Estimates, from a fitted model

Columns: ML-estimated bulk modulus B [GPa]; ML-estimated heat of formation [eV/atom]
Ca₅P₃O₁₂.₀₂₅F₀.₉₉H₀.₀₁, 95, -3.34
CaNaF₃, 57, -3.72
Ce₃Te₇, 54, -1.37
CuSbSeO, 79, -0.71
NaSn2Pd, 56, -0.46
Y8Ga16Si30, 83, -0.27
CeRbF₅, 25.3, -3.72
CrAs₂, 121, -0.22
O₆ReSr₂V, 179, -2.65
Bi₀.₁₅Ge₀.₈₅O₂, 97, -1.83
R-3m K₂MgSi₂O₆, 80, -2.96
B₄WY, 233, -0.64
CoB₂, 255, -0.19
R-3 RhIn₃O₆, 196, -1.67
B₀.₃₅Gd₀.₃Mn₀.₇Pd₃, 169, -0.47
ZnCl₂O₆, 20.9, -0.42
Pnma CrRb₂Se₄, 15.2, -0.90
Ba₀.₈₈La₀.₁₂FeO₂.₈₃₃, 129, -2.41
LiSr₄Sb₃O₁₂, 132, -2.51
BaSO₃, 52, -2.48
Sn₀.₈Ti₀.₂B₁.₉₇, 141, -0.12
BiSn, 45.0, -0.06
Co₃MgB, 174, -0.20
Fe₀.₉₅Ni₀.₀₅, 153, 0.02
Ti₂La₅LiS₅O₇, 89, -3.08
C2/m Ge0.9Si0.1O2, 86, -2.07
Sb₅S₇, 26.6, -0.29
Pm-3m CaSi3, 70, -0.25
La₅TiSn₄O₁₇.₀₅, 174, -3.02
Tl₃Sb, 31.4, -0.05
ScSnMg₀.₄S₀.₆, 74, -1.12
Mg₀.₁₅Co₀.₈₅O, 172, -1.56